Estimated by a model fitted to DFT

{"compound": "film of PtSn (10-10) [P63/mmc] on Gd2BiO2 (001) [I4/mmm]", "method": "ML-estimated r²SCAN+rVV10", "work of separation [J/m²]": 2.1}
{"compound": "film of CuAu3 (111) [Pm-3m] on PtCoO2 (0001) [R-3m]", "method": "ML-estimated r²SCAN+rVV10", "work of separation [J/m²]": 4.3}
{"compound": "film of Pm (0001) [P63/mmc] on WB (112) [I41/amd]", "method": "ML-estimated r²SCAN+rVV10", "work of separation [J/m²]": 3.5}
{"compound": "In (101) in contact with B-ended HfB2 (0001)", "method": "ML-estimated r²SCAN+rVV10", "remark": "this method has passed no lab check, and failed one on pairs that react", "work of separation [J/m²]": 2.3}